Estimated by a model fitted to DFT

Im-3m Fe(100) on Pnma Ir2Si(001) by surrogate r2SCAN+rVV10 -> work of separation per unit area 3.78 J/m^2
C15 YRh₂ (110) grown on fcc Pt (111) by surrogate r2SCAN+rVV10 -> work of separation per unit area 4.3 J/m^2
rock-salt InTe (111) grown on β-BaO₂H₂ (001) by surrogate r2SCAN+rVV10 (remark: this method failed a lab check: work of separation) -> work of separation per unit area 0.36 J/m^2
cubic Cu₃Au (111) grown on rhombohedral La₂GeI₂ (0001) by surrogate r2SCAN+rVV10 (remark: this method failed a lab check: work of separation) -> work of separation per unit area 0.43 J/m^2
trigonal Ag₂F (101̄0) grown on fluorite-type PrH₂ (110) by surrogate r2SCAN+rVV10 -> work of separation per unit area 2.49 J/m^2
cubic BaSe (100) grown on zircon-type CaCrO₄ (101) by surrogate r2SCAN+rVV10 -> work of separation per unit area 0.6 J/m^2
marcasite-type NiSb₂ (010) grown on hexagonal Hf (0001) by surrogate r2SCAN+rVV10 -> work of separation per unit area 2.58 J/m^2
cubic LaCd (100) grown on cubic Si (111) by surrogate r2SCAN+rVV10 (remark: this method failed a lab check: work of separation) -> work of separation per unit area 3.12 J/m^2
orthorhombic Fe₃C (010) grown on tetragonal W₅Si₃ (110) by surrogate r2SCAN+rVV10 -> work of separation per unit area 4.87 J/m^2
Pm-3m TbMg(110) on P-3m1 SrMg2N2(0001) by surrogate r2SCAN+rVV10 (remark: this method failed a lab check: work of separation) -> work of separation per unit area 1.23 J/m^2
P63mc MoN(11-20) on Fm-3m Al(111) by surrogate r2SCAN+rVV10 -> work of separation per unit area 3.28 J/m^2
fcc Ag (111) grown on orthorhombic Ag₃Sn (001) by surrogate r2SCAN+rVV10 -> work of separation per unit area 1.98 J/m^2